ML estimates:

We ran ML-HSE06 on Cu at an interstitial site in CaO4Zn3 [Cm] (remark: further charges may be stable) and found that its transition level above valence band (+1/0) is 2.96 eV.

We ran ML-DD-RSH-CAM on a Ca monovacancy in Be4CaMgP4 [I-4m2] (remark: further charges may be stable) and found that its transition level above valence band (+1/0) is 0.08 eV.

We ran ML-r2SCAN with HSE06 band edges on an Al-on-Ge substitution in K3Ge(OH)S3·H2O [P-1] (remark: further charges may be stable) and found that its transition level above valence band (+1/0) is 0.97 eV.

When H at an interstitial site in P-phase copper(I) tetrathiomolybdate is calculated with ML-DD-RSH-CAM (remark: further charges may be stable), the transition level above valence band (+1/0) is 0.96 eV.

When a Co-on-Mg substitution in Hf2Mg3O7 [Cmc2_1] is calculated with ML-HSE06 (remark: further charges may be stable), the transition level above valence band (+1/0) is 1.75 eV.

When a Si-on-B substitution in B2CaMg2O6 [C2/m] is calculated with ML-HSE06 (remark: further charges may be stable), the transition level above valence band (+1/0) is 4.18 eV.

We ran ML-DD-RSH-CAM on Ba on the S site in Ba9S2Se6Te [C2/c] (remark: further charges may be stable) and found that its transition level above valence band (+1/0) is 2.91 eV.

When the Mg self-interstitial in Mg2N2Sr [P-3m1] is calculated with ML-HSE06 (remark: further charges may be stable), the transition level above valence band (+1/0) is 2.98 eV.